These calculated values have been blurred a little, so none is exact

Calculations on the nearest-neighbour configuration of Al occupying one Hf site and Al substituting for Hf in monoclinic HfO2 (P21/c) with approximate HSE06 yield a binding energy (positive if they attract) (Al_Hf(-1) + Al_Hf(-1) → Al_Hf–Al_Hf(-2)) of -0.44 eV.
Calculations on a nearest-neighbor pair of La on the Zr site and Ca substituting for Zr in monoclinic ZrO2 with approximate HSE06 (remark: the host may rearrange around Ca_Zr–La_Zr(0); the host may rearrange around Ca_Zr(0)) yield a binding energy in the neutral charge state of 0.72 eV.
Calculations on Bi replacing a Si atom next to S at a Si site in diamond cubic Si (Fd-3m) with approximate HSE06 yield a binding energy evaluated at mid-gap of 0.92 eV.
With approximate HSE06, we obtain for F at an interstitial site directly beside P substituting for C in 4H-SiC (P63mc) a neutral complex dissociation energy of 3.98 eV.
With approximate HSE06, we obtain for an Al atom occupying a Ga site next to C on the O site in β-Ga2O3 (C2/m) a binding energy (positive if they attract) (Al_Ga(0) + C_O(-1) → Al_Ga–C_O(-1)) of -0.77 eV.
Calculations on Mn on Ga's site next to interstitial F in wurtzite GaN with approximate HSE06 (remark: Mn_Ga–F_i can rearrange into a lower defect; F_i can rearrange into a lower defect) yield a binding energy (attraction positive) for Mn_Ga(-1) + F_i(-1) → Mn_Ga–F_i(-2) of -0.18 eV.
With approximate HSE06, we obtain for S on P's site next to a vacancy of P in zinc-blende InP (remark: the host may rearrange around S_P–v_P(0)) a complex binding energy for total charge 0 of 0.48 eV.
With approximate HSE06, we obtain for substitutional La on the Al site directly beside O at an interstitial site in corundum (Al2O3) an association energy for La_Al(0) + O_i(0) → La_Al–O_i(0) of 1.06 eV.
Calculations on Si substituting for Zn directly beside Mg at a site normally held by Zn in zincite (ZnO) with approximate HSE06 yield an energy gain upon Mg_Zn(0) + Si_Zn(+2) → Mg_Zn–Si_Zn(+2) of 0.28 eV.
With approximate HSE06, we obtain for B on Ge's site next to a vacancy of Ge in alpha-Ge a pair binding energy at total charge -2 of -0.04 eV.